Formula	Space group	Method	ρ_calc [g/cm3]
B18H17BrFIOS	P21	ML-r2SCAN+rVV10	1.81
Zn4Pd5PtAu4	P4/mmm	ML-r2SCAN	13.9
Ra₃B₂MoO₉	P-3m1	ML-r2SCAN	7.03
ordered NaAl₀.₅In₁.₅	Cm	ML-r2SCAN	4.59